Compound	Symmetry	System	Method	Remark	Trap level E<sub>t</sub> − E<sub>v</sub> (0/−) [eV]
MgSc2S4	Cmc21	Zn on Mg's site	ML-r2SCAN with HSE06 band edges	further charges may be stable	2.59